* monoclinic ZnCuY (C2/m): ML-r²SCAN intraband plasma frequency 4.23 eV
* AlAsO4 (C2221), (001) surface: ML-r²SCAN E_surf 1.19 J m⁻²
* Mg2GeCeN4 (Pmn21), (010) surface: ML-r²SCAN VBM depth below vacuum 4.28 eV
* In0.125Al0.625Ga0.25N/In0.25Al0.375Ga0.375N on GaN(0001): ML-HSE06 with spin–orbit coupling (remark: this method failed a lab check) valence band offset (In0.125Al0.625Ga0.25N relative to In0.25Al0.375Ga0.375N) -0.30 eV